Estimates from a network trained on simulations (not simulated directly):

Compound; Symmetry; Method; Mean interband ε″ (800–2500 nm)
O3Rh; I4/mmm; ML-r²SCAN; 25.1
SiBi; P4/nmm; ML-r2SCAN+rVV10; 13.3